Surrogate-model predictions

* Im-3m Ir3Ge7(100) on Fm-3m HfN(100): estimated r2SCAN+rVV10 W_sep 2.2 J/m²
* film of InGaO3(11-20) (P6_3/mmc) on SnO(001) (P4/nmm): estimated r2SCAN+rVV10 W_sep 0.54 J/m²
* film of Sc5Ge3(0001) (P6_3/mcm) on TaAs2(20-1) (C2/m): estimated r2SCAN+rVV10 W_sep 2.55 J/m²
* film of Ta6S(001) (C2/c) on Cr(110) (Im-3m): estimated r2SCAN+rVV10 W_sep 4.29 J/m²
* film of Cr3C(001) (Pnma) on RbErO2(10-14) (R-3m): estimated r2SCAN+rVV10 (remark: this method failed a lab check: work of separation) W_sep 1.45 J/m²
* Pm-3m YbIn(111) on Fm-3m K2O(110): estimated r2SCAN+rVV10 (remark: this method failed a lab check: work of separation) W_sep 1.28 J/m²
* film of CdZnTe2(100) (P-4m2) [zincblende (110)] on CdTe(100) (F-43m): estimated r2SCAN+rVV10 W_sep 0.35 J/m²
* film of Ni2B(101) (I4/mcm) on PdCu3(100) (Pm-3m): estimated r2SCAN+rVV10 W_sep 3.61 J/m²
* film of Pd(111) (Fm-3m) on InS(010) (Pnnm): estimated r2SCAN+rVV10 (remark: this method failed a lab check: work of separation) W_sep 2.29 J/m²
* film of Nb3B2(110) (P4/mbm) on CuPN2(101) (I-42d): estimated r2SCAN+rVV10 (remark: this method failed a lab check: work of separation) W_sep 3.63 J/m²
* Pm-3m TiRe(100) on R-3m NaYS2(10-14): estimated r2SCAN+rVV10 (remark: this method failed a lab check: work of separation) W_sep 1.56 J/m²
* film of PdCoO2(01-12) (R-3m) on LuMg(110) (Pm-3m): estimated r2SCAN+rVV10 W_sep 3.8 J/m²